Machine-learning estimates for real and hypothetical materials (not simulated directly).

Calculations on Si in Ni at 600 K with ML-r2SCAN yield a grain boundary segregation free energy of -0.4 eV.
With ML-HSE06 with spin–orbit coupling, we obtain for InₓGa₁₋ₓAs (x = 0.25)/GaAs₁₋ₓPₓ (x = 0.25), strained to GaAs (001) (remark: this method failed a lab check) a conduction band offset ΔEc (positive if lower in In₀.₂₅Ga₀.₇₅As) of 0.4 eV.
Calculations on a boron vacancy defect (Vac_B) in Hg₂AgBTe₄ (#121) with ML-HSE06 (remark: further charges may be stable) yield a (0/-1) thermodynamic transition level above the valence band edge of 0.2 eV.
With ML-r2SCAN, we obtain for BaNa₂SiO₄ (#11) an electron effective mass m* of 0.5 mₑ.
With ML-r2SCAN, we obtain for In₂AlRb₂N₇ (#87) an electron effective mass m* of 0.5 mₑ.
With ML-r²SCAN+U, we obtain for ScZn3In3Ga2O12 (C2/c) (remark: without LO-TO splitting) a highest phonon wavenumber at q = 0 (without LO–TO splitting) of 669 1/cm.
With ML-r²SCAN+rVV10, we obtain for PaRbLiTe₃ (#1) an estimated band gap Eg of 0.8 eV.
Calculations on a neutral hydrogen vacancy defect (Vac_H) in C₂H₅Cl₃O (#29) (H-rich growth conditions) with ML-r2SCAN yield a ΔEf of 1.7 eV.
Calculations on amorphous Si₁₆.₄Hf₁₁Al₁₀.₇O₄₃.₉N₁₈ with ML-r²SCAN+rVV10 (remark: a learned potential made the glass) yield a mass per unit volume of 5.0 g/cc.
With ML-r²SCAN with HSE06 band edges, we obtain for a nitrogen substitutional on oxygen (N_O) in ordered Mg₀.₁₂₅Cd₀.₈₇₅O (#156) (remark: further charges may be stable) a (+1/0) thermodynamic transition level above the valence band edge of 0.6 eV.
With ML-r2SCAN, we obtain for the (103) Al₂CTe surface (#122) a specific surface energy of 1.2 J/m2.
With ML-r²SCAN+rVV10 with HSE06 band edges, we obtain for a P6₃/mmc Tl (0001) contact on Pnnm InS (010) (remark: this method failed a lab check) a φBn of 0.8 eV.
Calculations on In0.875Al0.125As0.375P0.625/Zn0.0625Mg0.9375Se on GaSb(001) with ML-HSE06 with spin–orbit coupling (remark: this method failed a lab check) yield a conduction band offset ΔEc (positive if lower in In₀.₈₇₅Al₀.₁₂₅As₀.₃₇₅P₀.₆₂₅) of 0.8 eV.
Calculations on RePbO₄F (#2) with ML-HSE06 yield an estimated band gap Eg of 4.5 eV.
With ML-r²SCAN+rVV10, we obtain for ML MoSi₂N₄ contacted by Cd (0001) a work of adhesion W_adh for rigid separation of 0.4 J/m2.
Calculations on Ir(001) on LaOBr(001) (matlockite structure) with ML-r²SCAN+rVV10 (remark: this method failed a lab check) yield an interfacial work of separation of 0.7 J/m2.
With ML-r2SCAN, we obtain for TaCr₂/AlN (0001) an interface energy per unit area of 2.9 J/m2.
With ML-HSE06 with spin–orbit coupling, we obtain for InAs/In0.5625Al0.4375P on InP(001) (remark: this method failed a lab check) a valence band offset ΔEv (positive if lower in In₀.₅₆₂₅Al₀.₄₃₇₅P) of 0.7 eV.
Calculations on the (110) surface of InSb (F-43m) with ML-LDA yield an ionisation energy of 4.7 eV.
Calculations on Be₃V deposited on amorphous SiO₂ with ML-r2SCAN (remark: a learned potential made the glass; this method failed a lab check) yield a WF_eff of 3.9 eV.
Calculations on amorphous Si-Al-Ca-O (cation ratio Si:Al:Ca = 68:20:12) with ML-r²SCAN+rVV10 (remark: a learned potential made the glass) yield a Young's modulus (Y) of 72 GPa.
Calculations on Mg₁₄NbCuGe₃W₃ (#26) with ML-r2SCAN yield an ωp of 2.4 eV.
Calculations on ML MoSi₂N₄ contacted by MoSi₂ (110) with ML-r²SCAN+rVV10 with HSE06 band edges (remark: this method failed a lab check) yield a φBn of 0.2 eV.
With ML-r²SCAN+rVV10, we obtain for AsS₂ (#12) an electron effective mass m* of 0.4 mₑ.